These calculated values have been blurred a little, so none is exact

β-Ga2O3, Be_Ga-N_O pair; approximate HSE06 (remark: Be_Ga–N_O(+4) has rearranged away from the named sites; Be_Ga–N_O(+4) may not be converged; the host may rearrange around Be_Ga–N_O(+4)); pair binding energy at total charge +4 2.58 eV